# Predictions of a model fitted to DFT

ML-r2SCAN with HSE06 band edges predicts that the S$_{i}$ defect in ordered Mg$_{0.25}$Zn$_{0.75}$S (space group P$\bar{4}$3m) (remark: further charges may be stable) has a (0/1+) charge transition level above the VBM of 0.57 eV. ML-HSE06 predicts that the As$_{S}$ defect in strontium sulphide (space group Fm$\bar{3}$m) (remark: further charges may be stable) has a (0/1+) charge transition level above the VBM of 0.63 eV. ML-r2SCAN with HSE06 band edges predicts that N on S's site in IrSbS (space group Pbca) (remark: further charges may be stable) has a (0/1+) charge transition level above the VBM of 0.37 eV. ML-HSE06 predicts that the I$_{Te}$ defect in magnesium telluride (space group P6$_{3}$/mmc) (remark: further charges may be stable) has a (0/1+) charge transition level above the VBM of 1.54 eV. ML-r2SCAN with HSE06 band edges predicts that the V$_{Se}$ defect in La$_{4}$Hf$_{2}$O$_{7}$Se$_{3}$ (space group I4$_{1}$/amd) (remark: further charges may be stable) has a (0/1+) charge transition level above the VBM of 2.58 eV. ML-r2SCAN with HSE06 band edges predicts that the N$_{O}$ defect in ZnMo$_{2}$O$_{7}$ (space group P2$_{1}$) (remark: further charges may be stable) has a (0/1+) charge transition level above the VBM of 1.29 eV. ML-r2SCAN with HSE06 band edges predicts that Cr on Zn's site in ZnS (space group R3m) (remark: further charges may be stable) has a (0/1+) charge transition level above the VBM of 1.08 eV. ML-DD-RSH-CAM gives the P$_{Na}$ defect in sodium triniobate (space group P2$_{1}$/c) (remark: further charges may be stable) a (0/1+) charge transition level above the VBM of 4.97 eV. ML-DD-RSH-CAM gives the Ge$_{Si}$ defect in ordered Si$_{0.5}$Ge$_{0.5}$O$_{2}$ (space group I4$_{1}$md) (remark: further charges may be stable) a (0/1+) charge transition level above the VBM of 1.08 eV. ML-r2SCAN+rVV10 with HSE06 band edges gives Ni on Sn's site in SnO2 (space group P-3m1) (remark: further charges may be stable) a (0/1+) charge transition level above the VBM of 0.77 eV. ML-DD-RSH-CAM gives interstitial Ga in Ba3Ga2F12 (space group Pnnm) (remark: further charges may be stable) a (0/1+) charge transition level above the VBM of 8.91 eV. ML-HSE06 gives the Ge$_{Li}$ defect in α-trilithium borate (remark: further charges may be stable) a (0/1+) charge transition level above the VBM of 4.76 eV. ML-r2SCAN with HSE06 band edges predicts that the V$_{Pd}$ defect in SnPd$_{2}$S$_{4}$ (space group P2$_{1}$/m) (remark: further charges may be stable) has a (0/1+) charge transition level above the VBM of 0.41 eV. ML-HSE06 gives vanadium at the Cu position in SrCuSF (space group P4/nmm) (remark: further charges may be stable) a (0/1+) charge transition level above the VBM of 1.74 eV. ML-HSE06 gives the V$_{Se}$ defect in Rb$_{2}$CuTaSe$_{4}$ (space group Fddd) (remark: further charges may be stable) a (0/1+) charge transition level above the VBM of 1.02 eV. ML-DD-RSH-CAM predicts that the Rb$_{i}$ defect in rubidium fluoride (space group Fm$\bar{3}$m) (remark: further charges may be stable) has a (0/1+) charge transition level above the VBM of 8.97 eV. ML-HSE06 gives S vacancy in Ba5SnS6 (space group C2/m) (remark: further charges may be stable) a (0/1+) charge transition level above the VBM of 2.31 eV. ML-r2SCAN with HSE06 band edges predicts that the Co$_{Sr}$ defect in SrGaAlS$_{4}$ (space group P4/nbm) (remark: further charges may be stable) has a (0/1+) charge transition level above the VBM of 0.38 eV. ML-HSE06 predicts that the In$_{Sr}$ defect in Sr$_{3}$In$_{2}$P$_{4}$ (space group Pnnm) (remark: further charges may be stable) has a (0/1+) charge transition level above the VBM of 1.08 eV. ML-HSE06 predicts that the N$_{i}$ defect in LiTaN$_{2}$ (space group C2/c) (remark: further charges may be stable) has a (0/1+) charge transition level above the VBM of 1.03 eV. ML-HSE06 predicts that the H$_{i}$ defect in Li$_{2}$CdSnTeSe$_{3}$ (space group Cm) (remark: further charges may be stable) has a (0/1+) charge transition level above the VBM of 1.46 eV. ML-HSE06 predicts that Br on Se's site in Tl3BSe3 (space group P21/m) (remark: further charges may be stable) has a (0/1+) charge transition level above the VBM of 1.19 eV. ML-r2SCAN+rVV10 with HSE06 band edges gives the Sb$_{Ge}$ defect in In$_{2}$GeSe (space group I$\bar{4}$2d) (remark: further charges may be stable) a (0/1+) charge transition level above the VBM of 0.50 eV. ML-r2SCAN+rVV10 with HSE06 band edges gives the Se$_{i}$ defect in GaCrV$_{3}$Se$_{8}$ (space group R3m) (remark: further charges may be stable) a (0/1+) charge transition level above the VBM of 0.48 eV. ML-HSE06 predicts that the V$_{Y}$ defect in Y$_{4}$In$_{2}$O$_{9}$ (space group P2$_{1}$/c) (remark: further charges may be stable) has a (0/1+) charge transition level above the VBM of 1.28 eV. ML-r2SCAN+rVV10 with HSE06 band edges gives F on Se's site in BaYCuSe3 (space group Cmcm) (remark: further charges may be stable) a (0/1+) charge transition level above the VBM of 1.72 eV. ML-HSE06 predicts that interstitial H in Ca2TiSnSi2O10 (space group P-1) (remark: further charges may be stable) has a (0/1+) charge transition level above the VBM of 3.84 eV. ML-HSE06 gives the N$_{i}$ defect in Hf$_{2}$N$_{2}$Se (space group P$\bar{3}$m1) (remark: further charges may be stable) a (0/1+) charge transition level above the VBM of 0.01 eV. ML-HSE06 predicts that the Zn$_{i}$ defect in Zn$_{9}$Ni$_{3}$GeTe$_{12}$S (space group P$\bar{1}$) (remark: further charges may be stable) has a (0/1+) charge transition level above the VBM of 0.73 eV. ML-r2SCAN with HSE06 band edges predicts that the Al$_{Mg}$ defect in magnesium gallium oxide (space group Imma) (remark: further charges may be stable) has a (0/1+) charge transition level above the VBM of 4.52 eV. ML-HSE06 predicts that Sc on Na's site in Ba2Na2LuSeO9 (space group P21/c) (remark: further charges may be stable) has a (0/1+) charge transition level above the VBM of 2.13 eV.